Output of a DFT surrogate for possibly hypothetical materials (not calculations):

We ran ML-DFT (r2SCAN) on amorphous niobium tantalum titanium oxide (Nb₀.₇₈Ta₀.₁₆Ti₀.₀₆O₂.₄₇) (remark: a learned potential made the glass) and found that its ε(0) is 23.8.

When amorphous hafnium tungsten oxide (Hf₀.₈₈W₀.₁₂O₂.₁₂) is calculated with ML-DFT (r2SCAN) (remark: a learned potential made the glass), the ε(0) is 17.7.

When a-SiLaON (26.8 at.% Si, 10.9 at.% La, 46.7 at.% O and 15.6 at.% N) is calculated with ML-DFT (r2SCAN) (remark: a learned potential made the glass), the ε(0) is 11.3.

When amorphous Hf41Ta22La20Sr17 oxide is calculated with ML-DFT (r2SCAN) (remark: a learned potential made the glass), the ε(0) is 18.6.

We ran ML-DFT (r2SCAN) on amorphous Nb49Mo24Ba19Zr8 oxide (remark: a learned potential made the glass) and found that its ε(0) is 17.3.

When amorphous Al50Zr30Ta20 oxide is calculated with ML-DFT (r2SCAN) (remark: a learned potential made the glass), the ε(0) is 15.1.

We ran ML-DFT (r2SCAN) on amorphous silicon tantalum hafnium oxide (Ta/(Si+Ta+Hf) = 0.33, Hf/(Si+Ta+Hf) = 0.32) (remark: a learned potential made the glass) and found that its ε(0) is 10.9.

We ran ML-DFT (r2SCAN) on amorphous niobium aluminum gallium oxide (Nb₀.₈₆Al₀.₀₈Ga₀.₀₆O₂.₃₆) (remark: a learned potential made the glass) and found that its ε(0) is 20.5.

When a-ZrYON (29.2 at.% Zr, 6 at.% Y, 59.6 at.% O and 5.2 at.% N) is calculated with ML-DFT (r2SCAN) (remark: a learned potential made the glass), the ε(0) is 24.0.

We ran ML-DFT (r2SCAN) on amorphous boron aluminum barium oxide (Al/(B+Al+Ba) = 0.29, Ba/(B+Al+Ba) = 0.24) (remark: a learned potential made the glass) and found that its ε(0) is 7.9.

We ran ML-DFT (r2SCAN) on amorphous boron magnesium silicon tellurium oxide (Mg/(B+Mg+Si+Te) = 0.22, Si/(B+Mg+Si+Te) = 0.11, Te/(B+Mg+Si+Te) = 0.07) (remark: a learned potential made the glass) and found that its ε(0) is 5.61.

We ran ML-DFT (r2SCAN) on amorphous Sn17Se83 (remark: a learned potential made the glass) and found that its ε(0) is 10.6.

We ran ML-DFT (r2SCAN) on amorphous Ti-doped SiO₂ (22 cation % Ti) (remark: a learned potential made the glass) and found that its ε(0) is 5.24.

We ran ML-DFT (r2SCAN) on amorphous phosphorus silicon titanium oxide (Si/(P+Si+Ti) = 0.14, Ti/(P+Si+Ti) = 0.11) (remark: a learned potential made the glass) and found that its ε(0) is 6.26.

We ran ML-DFT (r2SCAN) on a-SiAlON (19.2 at.% Si, 17.7 at.% Al, 59.3 at.% O and 3.8 at.% N) (remark: a learned potential made the glass) and found that its ε(0) is 5.96.

We ran ML-DFT (r2SCAN) on amorphous Sb46Zn31Ga23 oxide (remark: a learned potential made the glass) and found that its ε(0) is 13.9.

We ran ML-DFT (r2SCAN) on a-AlScYBON (28.8 at.% Al, 8 at.% Sc, 4 at.% Y, 3.5 at.% B, 34 at.% O and 21.7 at.% N) (remark: a learned potential made the glass) and found that its ε(0) is 12.0.

When a-Se-Ge-S (32 at.% Ge and 18 at.% S, balance Se) is calculated with ML-DFT (r2SCAN) (remark: a learned potential made the glass), the ε(0) is 7.46.

When amorphous hafnium titanium niobium oxide (Ti/(Hf+Ti+Nb) = 0.21, Nb/(Hf+Ti+Nb) = 0.11) is calculated with ML-DFT (r2SCAN) (remark: a learned potential made the glass), the ε(0) is 21.3.

We ran ML-DFT (r2SCAN) on amorphous Ti62Al32Se6 oxide (remark: a learned potential made the glass) and found that its ε(0) is 20.4.

When a-Sb-Se-Ge (30 at.% Se and 29 at.% Ge, balance Sb) is calculated with ML-DFT (r2SCAN) (remark: a learned potential made the glass), the ε(0) is 30.3.

When amorphous Si47Al27Ge16Ca10 oxide is calculated with ML-DFT (r2SCAN) (remark: a learned potential made the glass), the ε(0) is 5.97.

We ran ML-DFT (r2SCAN) on amorphous S48In27Sn25 oxide (remark: a learned potential made the glass) and found that its ε(0) is 9.2.

When amorphous Te56W30Ni14 oxide is calculated with ML-DFT (r2SCAN) (remark: a learned potential made the glass), the ε(0) is 19.6.